ML-r²SCAN+U gives Tl2Ti5O11 in C2/m a hole effective mass of 4.1 m0.
ML-r²SCAN+rVV10 predicts that amorphous La46W29Hf25 oxide (remark: a learned potential made the glass) has a Young's modulus of elasticity of 73 GPa.